Estimates, from a fitted model

Columns: ML-estimated energy gap [eV]; ML-estimated thermal conductivity [W/(m K)]; ML-estimated Debye characteristic temperature [K]; ML-estimated static dielectric constant; ML-estimated enthalpy of formation [eV/atom]
Eu0.7Ca0.3S 2.0 2.9 290 12.1 -2.46
Eu0.96Ca0.04O 1.1 2.4 350 29.1 -3.16
Zn2Si 0.9 9 410 20.3 -0.06
Y2Co2S2O3 1.6 3.1 340 16.6 -2.30
Tl1.2Cs0.8Se (P-3m1) 1.5 0.47 100 13.7 -0.75
KRbZrO3 4.9 1.6 320 11.2 -2.79
Cs2VAgSe4 1.4 0.56 130 8.3 -0.94
Na2SrGe0.3Sn0.7S4 3.2 1.2 260 11.1 -1.37
BaCa6Cl8Se3 4.6 1.3 270 9.2 -2.58
CsSn0.9Ge0.1Br3 1.8 0.47 140 28.0 -1.35
Sb4Al5LiSe12 1.7 0.9 200 18.9 -0.73
La5Ta2In6Cl3O20 3.7 1.8 350 21.2 -2.82
CdFeS2 1.5 3.3 250 11.7 -0.65
K2TeSe4 1.6 0.71 170 12.2 -0.67
BBa7Cl3O7 4.4 1.2 230 12.5 -3.06
LiFeSe2 0.64 4.4 220 13.8 -0.76
Na2MgGe3Se8 2.3 0.9 190 10.0 -0.73
Cu0.8Hg0.2N2 2.4 2.9 250 7.4 0.58
Cs2KBiBr6 2.7 0.31 130 10.1 -1.53
As3Ag21SePbS18 1.2 0.25 160 15.3 -0.15
Co6Ge3Cl2O12 3.2 3.5 400 8.4 -1.55
BaIn4As4S 0.73 1.6 220 17.7 -0.62
GaCu0.75Zn0.25O2 2.4 4.2 450 9.9 -1.69
LaCd4B3O10 3.7 2.1 350 12.3 -2.28